Surrogate-model predictions

estimated r²SCAN+rVV10 predicts that Fm-3m LaSe(100) on Im-3m Ta(100) has an interfacial work of separation of 1.8 J m⁻².

estimated r²SCAN+rVV10 gives Rh(100) on a RuB₂(110) substrate an interfacial work of separation of 5 J m⁻².

estimated r²SCAN+rVV10 gives Pr(0001) on an YH₂(110) substrate an interfacial work of separation of 1.5 J m⁻².

estimated r²SCAN+rVV10 gives NbSi₂(0001) on a Ru(0001) substrate an interfacial work of separation of 5.4 J m⁻².